Machine-learning estimates, not calculations

{"formula": "fluorite-type CoSi2", "sg": "Fm-3m", "case": "migration of the Cl_Si–v_Si pair", "xc": "ML-r2SCAN", "migration barrier [eV]": 2.23}
{"formula": "GaN", "case": "magnesium substituting for gallium adjacent to phosphorus substituting for gallium (MgGa–PGa)", "xc": "surrogate HSE06", "binding energy (positive if they attract) (Mg_Ga(-1) + P_Ga(+2) → Mg_Ga–P_Ga(+1)) [eV]": 1.06}
{"formula": "monoclinic HfO2", "case": "fluorine substituting for oxygen adjacent to manganese substituting for hafnium (FO–MnHf)", "xc": "ML-estimated HSE06", "remark": "shallow levels aren't counted", "transition level above valence band (0/-1) [eV]": 2.48}
{"formula": "ZnO", "case": "barium substituting for zinc adjacent to copper substituting for zinc (BaZn–CuZn)", "xc": "ML-estimated HSE06", "binding energy (positive if they attract) (Ba_Zn(0) + Cu_Zn(0) → Ba_Zn–Cu_Zn(0)) [eV]": 0.16}
{"formula": "α-quartz GeO2", "case": "silver substituting for germanium adjacent to copper substituting for germanium (AgGe–CuGe)", "xc": "ML-estimated HSE06", "binding energy (positive if they attract) (Ag_Ge(-2) + Cu_Ge(-2) → Ag_Ge–Cu_Ge(-4)) [eV]": -0.98}
{"formula": "bixbyite In2O3", "sg": "Ia-3", "case": "calcium substituting for indium adjacent to tantalum substituting for indium (CaIn–TaIn)", "xc": "surrogate HSE06", "remark": "shallow levels aren't counted", "transition level above valence band (+2/+1) [eV]": 0.04}
{"formula": "hexagonal La2O3", "sg": "P-3m1", "case": "potassium substituting for lanthanum adjacent to silicon substituting for oxygen (KLa–SiO)", "xc": "ML-predicted HSE06", "binding energy (positive if they attract) (Fermi level at mid-gap) [eV]": 2.02}
{"formula": "α-Al2O3", "case": "carbon substituting for aluminum adjacent to scandium substituting for aluminum (CAl–ScAl)", "xc": "surrogate HSE06", "binding energy (positive if they attract) (between neutral defects) [eV]": 0.61}
{"formula": "cubic Y2O3", "sg": "Ia-3", "case": "K on Y's site next to Mg on Y's site", "xc": "surrogate HSE06", "binding energy (positive if they attract) (between neutral defects) [eV]": 1.27}
{"formula": "beta-Si3N4", "case": "strontium substituting for silicon adjacent to a vanadium interstitial", "xc": "surrogate HSE06", "remark": "shallow levels aren't counted", "transition level above valence band (+1/0) [eV]": 1.17}
{"formula": "sinoite (Si2N2O)", "case": "magnesium substituting for silicon adjacent to strontium substituting for silicon (MgSi–SrSi)", "xc": "ML-HSE06", "binding energy (positive if they attract) (Mg_Si(0) + Sr_Si(0) → Mg_Si–Sr_Si(0)) [eV]": 2.33}
{"formula": "GaAs", "case": "boron substituting for gallium adjacent to strontium substituting for gallium (BGa–SrGa)", "xc": "surrogate HSE06", "binding energy (positive if they attract) (Fermi level at the valence band's top) [eV]": 0.45}
{"formula": "4H-SiC", "sg": "P63mc", "case": "O on Si's site next to S on Si's site", "xc": "ML-predicted HSE06", "remark": "shallow levels aren't counted", "transition level above valence band (0/-1) [eV]": 2.76}
{"formula": "AlN", "case": "bromine substituting for nitrogen adjacent to iron substituting for aluminum (BrN–FeAl)", "xc": "ML-estimated HSE06", "remark": "shallow levels aren't counted", "transition level above valence band (+1/-1) [eV]": 4.83}
{"formula": "diamond cubic Si", "sg": "Fd-3m", "case": "Zn on Si's site next to interstitial Mn", "xc": "estimated HSE06", "binding energy (positive if they attract) (Zn_Si(-2) + Mn_i(+1) → Zn_Si–Mn_i(-1)) [eV]": 1.5}
{"formula": "ordered Hf0.5Zr0.5O2", "sg": "Pc", "case": "titanium substituting for zirconium adjacent to a lithium interstitial (Ti_Zr–Li_i), chemically ordered alloy", "xc": "estimated HSE06", "remark": "shallow levels aren't counted", "transition level above valence band (0/-1) [eV]": 4.86}
{"formula": "Ge", "case": "substitutional chlorine adjacent to an oxygen interstitial (Cl_Ge–O_i)", "xc": "ML-estimated HSE06", "remark": "shallow levels aren't counted", "transition level above valence band (+1/0) [eV]": 0.59}
{"formula": "α-SnO", "sg": "P4/nmm", "case": "As on Sn's site next to La on Sn's site", "xc": "estimated HSE06", "binding energy (positive if they attract) (Fermi level at the valence band's top) [eV]": 0.12}
{"formula": "CaF2", "sg": "Fm-3m", "case": "O migration by the interstitial mechanism, fluorite-type, charge +2", "xc": "ML-estimated r2SCAN", "migration barrier [eV]": 1.04}
{"formula": "InP", "case": "nitrogen diffusing interstitially, singly negative", "xc": "surrogate r2SCAN", "migration barrier [eV]": 1.54}
{"formula": "tetragonal SrTiO3", "sg": "I4/mcm", "case": "tantalum diffusing interstitially, triply positive", "xc": "ML-HSE06", "migration barrier [eV]": 2.18}
{"formula": "beta-Ga2O3", "sg": "C2/m", "case": "vacancy of Ga next to interstitial Cr", "xc": "estimated HSE06", "remark": "shallow levels aren't counted", "transition level above valence band (0/-1) [eV]": 2.22}
{"formula": "YOF", "sg": "R-3m", "case": "Fe migration by the interstitial mechanism, rhombohedral, charge +3", "xc": "ML-estimated HSE06", "migration barrier [eV]": 2.22}
{"formula": "zinc-blende Si0.5Ge0.5", "case": "arsenic substituting for germanium adjacent to a hydrogen interstitial (As_Ge–H_i), chemically ordered alloy", "xc": "ML-estimated HSE06", "binding energy (positive if they attract) (between neutral defects) [eV]": 1.55}
{"formula": "diamond-cubic C", "sg": "Fd-3m", "case": "migration of the S_C–v_C pair, singly positive", "xc": "ML-predicted r2SCAN", "migration barrier [eV]": 7.69}
{"formula": "Ti", "sg": "P63/mmc", "case": "P migration by the vacancy mechanism, hcp, on Ti's site, paired with a vacancy of Ti", "xc": "ML-predicted r2SCAN", "migration barrier [eV]": 1.06}
{"formula": "HfSiO4", "sg": "I41/amd", "case": "B on Si's site next to Mg on Hf's site", "xc": "estimated HSE06", "binding energy (positive if they attract) (Fermi level at the valence band's top) [eV]": 0.74}
{"formula": "α-quartz SiO2", "case": "fluorine substituting for oxygen adjacent to a beryllium interstitial (F_O–Be_i)", "xc": "surrogate HSE06", "binding energy (positive if they attract) (F_O(+1) + Be_i(+2) → F_O–Be_i(+3)) [eV]": -1.64}
{"formula": "AlAs", "case": "zirconium substituting for aluminum adjacent to a nickel interstitial (Zr_Al–Ni_i)", "xc": "ML-HSE06", "remark": "shallow levels aren't counted", "transition level above valence band (+2/+1) [eV]": 0.1}
{"formula": "ZnTe", "case": "aluminum diffusing interstitially, triply positive", "xc": "surrogate r2SCAN", "migration barrier [eV]": 1.11}
{"formula": "monoclinic ZrO2", "case": "gallium substituting for zirconium adjacent to a chlorine interstitial (Ga_Zr–Cl_i)", "xc": "estimated HSE06", "remark": "shallow levels aren't counted", "transition level below conduction band (+2/+1) [eV]": 4.53}
{"formula": "alpha-BeO", "case": "bromine substituting for oxygen adjacent to antimony substituting for beryllium (BrO–SbBe)", "xc": "ML-HSE06", "remark": "shallow levels aren't counted", "transition level above valence band (+2/0) [eV]": 5.52}